ML-r2SCAN with HSE06 band edges predicts that Li at the Sr position (LiSr) in InYSrO4 (Pca21, orthorhombic) (growth conditions giving the lowest defect formation energy) (remark: further charges may be stable) has a formation energy with Fermi level in mid gap of 0.91 eV.

ML-r2SCAN predicts that InCd6YBa3P2O17 (P2/m, monoclinic) (remark: without LO-TO splitting) has a highest zone-center phonon of 952 cm⁻¹.

ML-r2SCAN with HSE06 band edges gives a TiAl3 contact to α-Ga2O3 (0001) (remark: this method failed a lab check) an electron barrier of -0.08 eV.

ML-r2SCAN predicts that Pd4Lu5Si10 (P4/mbm, tetragonal) has a formation energy of -0.78 eV per atom.

ML-r2SCAN with HSE06 band edges predicts that N at the O position (NO) in SrLi2O2 (P-3m1, trigonal) (growth conditions giving the lowest defect formation energy) (remark: further charges may be stable) has a formation energy with Fermi level in mid gap of 1.38 eV.

ML-r2SCAN+rVV10 predicts that Th15In3As4S8 (P21) has a shear modulus of 42.6 GPa.

ML-r2SCAN predicts that a (221)-oriented ZnCa4Sr3 surface (P4/mmm, tetragonal) has a work function of 2.73 eV.

ML-r2SCAN+U predicts that SrMn2As2O8 (R-3, rhombohedral) (remark: without LO-TO splitting) has a highest zone-center phonon of 877 cm⁻¹.

ML-r2SCAN predicts that Pb13Co2Ga2Ca3 (P-43n, cubic) has a formation energy of -0.11 eV per atom.

ML-r2SCAN gives the (100) surface of TaNb6Sb (Amm2) a work function of 4.38 eV.

ML-r2SCAN+rVV10 with HSE06 band edges predicts that Fm-3m VN(100) on P-4m2 AlGaAs2(100) [zincblende (110)] (remark: this method failed a lab check) has an electron barrier of 1.07 eV.

ML-r2SCAN with HSE06 band edges predicts that Y at the Ce position (YCe) in Cs2CeB2O6 (R-3m, rhombohedral) (remark: further charges may be stable) has a transition level above valence band (0/-1) of 1.07 eV.